Estimated by a model fitted to DFT

tetragonal PbTiO3 (100) on SrHfO3 (101) by ML-estimated r2SCAN+rVV10 => ideal work of separation 3.07 J/m^2
Mo2GaC (0001) on Li3As (0001) by ML-estimated r2SCAN+rVV10 (remark: this method failed a lab check: work of separation) => ideal work of separation 1.59 J/m^2
Ti2GaC (0001) on Ru (0001) by ML-estimated r2SCAN+rVV10 => ideal work of separation 5.6 J/m^2
I41/amd Sn(110) on Fddd TiGe2(010) by ML-estimated r2SCAN+rVV10 => ideal work of separation 1.52 J/m^2
SiTe2 (0001) on Hf (10-10) by ML-estimated r2SCAN+rVV10 => ideal work of separation 2.82 J/m^2
Au (001) on a HfSi2 (111) substrate by ML-estimated r2SCAN+rVV10 (remark: this method has passed no lab check, and failed one on pairs that react) => ideal work of separation 2.44 J/m^2
Ti3Al (0001) on CaO2 (001) by ML-estimated r2SCAN+rVV10 (remark: this method failed a lab check: work of separation) => ideal work of separation 8.88 J/m^2
Cr (110) on an OsB2 (110) substrate by ML-estimated r2SCAN+rVV10 (remark: this method has passed no lab check, and failed one on pairs that react) => ideal work of separation 4.7 J/m^2
Pm-3m TiRe(100) on Pm-3n V3Si(100) by ML-estimated r2SCAN+rVV10 => ideal work of separation 5.8 J/m^2
Ho (10-10) on PtGe (101) by ML-estimated r2SCAN+rVV10 => ideal work of separation 3.74 J/m^2
Al3Sc(111) on SrSnO3(001) (orthorhombic perovskite structure) by ML-estimated r2SCAN+rVV10 (remark: this method failed a lab check: a work of adhesion's change between two substrates) => ideal work of separation 3.09 J/m^2
VB (010) on AuSn4 (010) by ML-estimated r2SCAN+rVV10 => ideal work of separation 3.28 J/m^2
RuS2 (100) on AgAuF4 (100) by ML-estimated r2SCAN+rVV10 => ideal work of separation 0.92 J/m^2
HfRu (100) on ZnSiN2 (010) by ML-estimated r2SCAN+rVV10 (remark: this method failed a lab check: work of separation) => ideal work of separation 3.28 J/m^2
AgBr (110) on Cu3NbSe4 (110) by ML-estimated r2SCAN+rVV10 => ideal work of separation 0.83 J/m^2
P63/mmc Ta4AlC3(0001) on Cmce CoGe2(110) by ML-estimated r2SCAN+rVV10 => ideal work of separation 4 J/m^2
CaCrO4 (110) on Be2C (111) by ML-estimated r2SCAN+rVV10 => ideal work of separation 1.17 J/m^2
BaMoO3 (110) on BaTe2 (112) by ML-estimated r2SCAN+rVV10 (remark: this method failed a lab check: work of separation) => ideal work of separation 1.04 J/m^2
I4/mmm Ca2ZnN2(001) on R-3m LiCoO2(10-14) by ML-estimated r2SCAN+rVV10 => ideal work of separation 1.04 J/m^2
F-43m InP(110) on P21/c Ca3WO6(001) by ML-estimated r2SCAN+rVV10 => ideal work of separation 0.93 J/m^2
hexagonal MoTe2 (0001) on Sc2O2S (0001) by ML-estimated r2SCAN+rVV10 => ideal work of separation 0.4 J/m^2
V3B2 (100) on LiBr (110) by ML-estimated r2SCAN+rVV10 (remark: this method failed a lab check: work of separation) => ideal work of separation 1.24 J/m^2
Cu (100) on KI (100) by ML-estimated r2SCAN+rVV10 (remark: this method failed a lab check: work of separation) => ideal work of separation 0.46 J/m^2
SrMnO3 (111) on Si2N2O (110) by ML-estimated r2SCAN+rVV10 => ideal work of separation 2.38 J/m^2
P63/mcm Ti5Si3(0001) on R-3 YI3(0001) by ML-estimated r2SCAN+rVV10 (remark: this method failed a lab check: work of separation) => ideal work of separation 1.01 J/m^2
TaSi2 (10-11) on TaNi3 (010) by ML-estimated r2SCAN+rVV10 => ideal work of separation 5.29 J/m^2
P-62m TaN(10-10) on Pnma Pt2Ge3(100) by ML-estimated r2SCAN+rVV10 => ideal work of separation 3.18 J/m^2
TiN(001) on LiYF4(101) (scheelite structure) by ML-estimated r2SCAN+rVV10 (remark: this method failed a lab check: a work of adhesion's change between two substrates) => ideal work of separation 0.58 J/m^2
Ho (10-11) on Ba2ZnAs2 (010) by ML-estimated r2SCAN+rVV10 (remark: this method failed a lab check: work of separation) => ideal work of separation 1.14 J/m^2
Re (0001) on MgTe (10-10) by ML-estimated r2SCAN+rVV10 (remark: this method failed a lab check: work of separation) => ideal work of separation 1.35 J/m^2
MnGa (001) on ScAuSn (110) by ML-estimated r2SCAN+rVV10 (remark: this method failed a lab check: work of separation) => ideal work of separation 2.82 J/m^2
RuSi (100) on Cs2TeBr6 (100) by ML-estimated r2SCAN+rVV10 => ideal work of separation 0.36 J/m^2